Estimated by a model fitted to DFT

## α-Al2O3, nearest-neighbour configuration of the Sn_Al substitutional defect and a single Ge atom replacing Al
ML-HSE06 results
remark: shallow levels aren't counted
0/-2 level relative to the VBM: 6.16 eV

## HfZrO4 [Pc], substitutional Fe on the Zr site next to an empty Hf lattice site, an ordered alloy
estimated HSE06 results
remark: shallow levels aren't counted
energy of the -3/-5 transition above the valence band top: 2.15 eV

## β-Si3N4 [P63/m], B_Si-Si_i complex
estimated HSE06 results
remark: shallow levels aren't counted
ε(+1/0) − E_V: 3.85 eV

## monoclinic ZrO2, Be at a Zr site paired with La in place of one Zr atom
ML-HSE06 results
remark: shallow levels aren't counted
+1/0 ionization level above the VBM: 0.69 eV

## wurtzite AlN, nearest-neighbor pair of a tin atom occupying an aluminum site and a germanium atom occupying an aluminum site
estimated HSE06 results
remark: shallow levels aren't counted
+2/0 thermodynamic level (from VBM): 3.91 eV

## monoclinic HfO2, W-on-Hf substitution immediately neighbouring the C interstitial
ML-estimated HSE06 results
remark: shallow levels aren't counted
energy of the +6/+5 transition above the valence band top: 1.83 eV

## α-quartz SiO2, Na_Si substitution paired with interstitial Na
ML-estimated HSE06 results
remark: shallow levels aren't counted
ε(+1/0) above the valence band maximum: 1.05 eV

## rhombohedral LaAlO3, Ba on Al's site next to Sr on La's site
ML-predicted HSE06 results
remark: shallow levels aren't counted
thermodynamic charge transition level (-1/-2) from the valence band: 1.49 eV